SrSc4S8 (P1) by ML-GW (G₀W₀@r²SCAN) -> predicted electronic band gap E_g with SOC included 2.63 eV
Ca2Pt4GaSi3 (P-4m2, No. 115) by ML-r2SCAN meta-GGA -> absorption cross section per unit volume of a small sphere in water from 700 to 1350 nm 4.74 μm²/μm³
Sr15La2Ge3Bi7As3 (P21/c, No. 14), at 300 K by ML-r2SCAN meta-GGA -> polycrystalline lattice thermal conductivity (100 nm grain size) 0.63 W/m·K
Nb6PtRu5 (Immm, No. 71) by ML-r2SCAN meta-GGA -> position of the reflectivity dip 610 nm
BaAu2SiSe4 (I222, No. 23) by ML-r²SCAN+rVV10 and r²SCAN -> abs(d_h) 0.16 pC/N
Ti4B2Cu3 (P-3m1) by ML-r2SCAN meta-GGA -> ρ_0 × λ 19.0 ×10⁻¹⁶ Ω m²
LiGaSe2 (lithium gallium selenide) (C2/c, No. 15) by ML-r²SCAN+rVV10 -> formation energy per atom including spin-orbit coupling -1.01 eV atom⁻¹
AlAsO4 (aluminum arsenate) (I41md, No. 109) by ML-r²SCAN+U -> vibrational Helmholtz free energy at 1000 K -115 meV atom⁻¹
Nb3Ru4Ge (R-3m) by ML-r2SCAN meta-GGA -> reflectivity at the dip 54.9 %
Y4Pt3Si (Pmm2, No. 25) by ML-r2SCAN meta-GGA -> Debye temp. 226 K
B2O3 (boron oxide) (Aea2, No. 41) by ML-r2SCAN meta-GGA -> binding energy of the electron polaron 244 meV
Sr4Mg2Pb4F19 (P-31m, No. 162) by ML-r2SCAN meta-GGA -> maximum phonon gap 15 cm-1
MgSiN2 (120) (Pna21) deposited on SiC (110) (F-43m) by ML-r²SCAN+rVV10 with HSE06 band edges -> CBO (MgSiN2 relative to SiC) 2.11 eV
Y3Ni2In9 (Immm, No. 71) by ML-r2SCAN meta-GGA -> ρ_0 × λ 24.7 ×10⁻¹⁶ Ω m²
Ca2PtO3 (Fddd, No. 70) by ML-r2SCAN meta-GGA -> Debye temperature θ_D from the average phonon frequency 583 K
SrAu2(RuO4)4 (C2/m, No. 12) by ML-r2SCAN meta-GGA -> DOS effective mass m_d* of the conduction band 5.5 m_e
LaRh4P3 (I4/mmm) by ML-r2SCAN meta-GGA -> energy width ΔE of the hyperbolic window 0.000 eV
GaTiN (P3m1) by ML-r2SCAN meta-GGA -> longitudinal sound velocity 6.61 km s⁻¹
Sc8Sb3P3Se2 (P2/m, No. 10) by ML-r²SCAN+rVV10 -> cohesive energy 5.16 eV atom⁻¹
TaB2 (0001) (P6/mmm) on a ThGe2 (021) (Cmcm) substrate by ML-r²SCAN+rVV10 -> work function difference (TaB2 minus ThGe2) 0.75 eV
Au6Ge5 (R-3c, No. 167) by ML-r2SCAN meta-GGA -> density of states effective mass of holes 2.18 m_e
MnPd2Cu (I4/mmm, No. 139), point defect V_Mn[0] by ML-r2SCAN meta-GGA -> change in net spin moment caused by a single vacancy 4.367 μB
Li4CuNi3(PO4)4 (Pm, No. 6), at 300 K by ML-r²SCAN+U -> four-phonon scattering as a percentage of all scattering of heat-carrying phonons 7.8
TaCoNi4 (C2/m, No. 12) by ML-r2SCAN meta-GGA -> spin polarisation of the current 19 %
Mn2AlCr3Se4O4 (P21) by ML-r2SCAN meta-GGA -> effective mass of electrons along the crystallographic c axis 3.1 m_e
Na3U4O12 (Cmc21, No. 36) by ML-r²SCAN+U -> largest spin magnetic moment in an atom-centered sphere 0.89 μB
Ac2Mo2O7 (C2/m) by ML-r²SCAN+U -> vibrational Helmholtz free energy at 50 K 57.0 meV atom⁻¹
Co3NiCu8 (P-3m1, No. 164) by ML-r2SCAN meta-GGA -> worst-axis ρ_0λ 12.2 ×10⁻¹⁶ Ω m²
Cs2CaSnBr6 (Fm-3m, No. 225) by ML-r²SCAN shifted to the HSE06 gap + spin-orbit coupling -> predicted E_onset − E_g 0.073 eV
Li7ScMo2O14 (P63mc) by ML-r2SCAN meta-GGA -> maximum longitudinal piezoelectric voltage coefficient g_33* 42 mV m/N
Pd2SeO7 (Pmn21, No. 31) by ML-r²SCAN+rVV10 and r²SCAN -> abs(d_h) 1.80 pC/N
CaMg6ZrGaPd9 (Cmcm, No. 63) by ML-r2SCAN meta-GGA -> cohesive energy 3.92 eV atom⁻¹